Approximate values: calculated results with some random noise added.

In approximate r2SCAN, the transition level above valence band (-2/-3) associated with N_O-Va_O in monoclinic hafnium oxide (remark: at or just beyond a band edge in HSE06) is 4.36 eV.
Within approximate PBE0, the binding energy (positive if they attract) (Sc_Al(0) + v_N(-1) → Sc_Al–v_N(-1)) for Sc on Al's site next to a vacancy of N in wurtzite AlN (P63mc) comes to about 1.59 eV.
For the crystalline Zr3MoC4/amorphous HfO2 interface, with 2 O/nm² at the interface (remark: a learned potential made the glass), the unrelaxed work of separation at the approximate r2SCAN level of theory is about 3.22 J/m².
Note on Si-doped Ir at 550 K: segregation energy at the deepest site with approximate r2SCAN is about -1.06 eV.
In the approximate HSE06 description of N_O-Zr_Sc in cubic scandium oxide (remark: N_O–Zr_Sc(+5) has rearranged away from the named sites; N_O–Zr_Sc(+5) may not be converged), the binding energy (positive if they attract) (N_O(+4) + Zr_Sc(+1) → N_O–Zr_Sc(+5)) is -1.21 eV.
Entry for Cu migration by the vacancy mechanism in ZnSe (F-43m, zinc-blende, on Zn's site, paired with a vacancy of Zn, charge -2, unpaired electrons: 1): approximate r2SCAN top of the highest hop in which the guest moves = about 0.6 eV.
As for Sn_Ge-H_i in zinc-blende Si0.5Ge0.5 (an ordered alloy) (remark: Sn_Ge–H_i(+1) can rearrange into a lower defect), the metastable transition level above valence band (+1/0) with approximate r2SCAN comes out at 0.27 eV.
Approximate HSE06 transition level below conduction band (+1/0) for Ca_Al-S_N in 2H-aluminum nitride: 4.7 eV.
The approximate r2SCAN energy relative to the main interface site (in place of Si, in the interior of Si0.5Ge0.5) for C in place of Ge or Si at the interface of Si0.5Ge0.5 on Si(001) (1.69×10¹⁴ per cm²) (remark: the alloy is an ordered stand-in) is 0.18 eV.
We report the approximate HSE06 binding energy (positive if they attract) (N_C(+1) + F_i(-1) → N_C–F_i(0)) for N_C-F_i in 4H-silicon carbide (P63mc, no. 186) as 0.70 eV.
In approximate HSE06, the energy relative to the main interface site (in place of Ga, in the second atomic layer of GaAs) associated with Mn substituting for Al or Ga at the Al0.5Ga0.5As/GaAs(001) interface (1.56×10¹⁴ per cm²) is 0.02 eV.
We consider the RuB2 (110) [Pmmn]/Sb2S3 (100) [Pnma] interface (remark: this method failed a lab check: a barrier's change between two metals on one substrate), for which the approximate r2SCAN+rVV10 with HSE06 band edges hole barrier is 0.74 eV.
The approximate r2SCAN prediction for the segregation energy at the deepest site of Y-doped Ta at 400 K is -1.83 eV.
As for Mg_Al-H_i in theta-alumina (C2/m, no. 12), the metastable transition level below conduction band (0/-1) with approximate HSE06 comes out at about 0.6 eV.
